These calculated values have been blurred a little, so none is exact

monoclinic HfO2 [P21/c], Si on Hf's site next to interstitial N by approximate HSE06 (remark: N_i can rearrange into a lower defect) → binding energy (positive if they attract) (Si_Hf(0) + N_i(+3) → Si_Hf–N_i(+3)) 2.51 eV